The numbers that follow are not calculations or measurements: all are machine-learned estimates of what the specified method would give. Some random noise has been added.

For one Al atom in place of a host Si atom at an interface site in the EuSi2 (ThSi2 type)/Si(001) stack (remark: an idealized interface), we find the ML-estimated r2SCAN interface segregation energy (referenced to the dopant inside the semiconductor, negative if the best interface site attracts it) to be -1.3 eV.
The ML-estimated r2SCAN prediction for the interfacial segregation energy of one C atom in place of a host Ge atom at the Ge(110) face beneath a layer of La (remark: an idealized interface) is -0.79 eV.
Within ML-estimated r2SCAN, the minimum segregation energy (interface minus semiconductor interior, at the most favourable site) for the Zn_i defect at the buried interface of amorphous Nb2O5-covered Si(001) (remark: an idealized interface; a learned potential made the glass) comes to -1.1 eV.
For N at an interstitial site located at the Si(001)/MgIn boundary (remark: an idealized interface), we find the ML-estimated r2SCAN segregation energy (negative when the best interface site is more stable than a site inside the semiconductor) to be -3.0 eV.
Here the interfacial dopant segregation energy for the Mo interstitial at the Si(001) face beneath a layer of amorphous Hf0.6Mg0.4O1.6 (remark: an idealized interface; a learned potential made the glass) is given by ML-estimated r2SCAN as 0.3 eV.
In the case of P on the Si sublattice at the junction of RhSn2 and Si(001) (remark: an idealized interface), the best-site segregation energy from ML-estimated r2SCAN is about -0.7 eV.
Checked the ML-estimated r2SCAN best-site segregation energy for the W interstitial at the plane of contact between BaGe6 and Si(110) (remark: an idealized interface) and got about -0.7 eV.
With exchange and correlation described by ML-estimated r2SCAN, the energy of segregation (dopant at the optimal interface site minus dopant in the semiconductor) for Nb2AlC on Ge(110) with Zn on a host lattice site at the interface (remark: an idealized interface) is -0.72 eV.
Evaluating the segregation energy (minimum dopant energy over interface sites minus its energy within the semiconductor) for the Cr interstitial at the interface between Sr (fcc) and Si(111) (remark: an idealized interface) with ML-estimated r2SCAN gives -1.4 eV.
The ML-estimated r2SCAN segregation energy (best interface site versus semiconductor bulk, negative values favour pile-up) for a single O interstitial at the interface of Ge(001) with an overlayer of YSi (remark: an idealized interface) is about -1.99 eV.
Going by ML-estimated r2SCAN, the best-site segregation energy (interface minus semiconductor interior) for Te at a site normally held by Si at an interface site in the Er2Pt/Si(001) stack (remark: an idealized interface) should be about -2.6 eV.
Here the interfacial dopant segregation energy for Cr (bcc) on Si(111) with an extra C atom between lattice sites at the interface (remark: an idealized interface) is given by ML-estimated r2SCAN as -2.6 eV.
Property: segregation energy (final minus initial energy as the dopant leaves the semiconductor interior for the best interface site); system: a single Pd interstitial at the interface of Nb on Si(110) (remark: an idealized interface); ML-estimated r2SCAN value: -2.1 eV.
[ML-estimated r2SCAN] The interfacial segregation energy for Be substituting for Si located at the SiGe(110)/TiSi boundary (remark: an idealized interface) is about -0.9 eV.
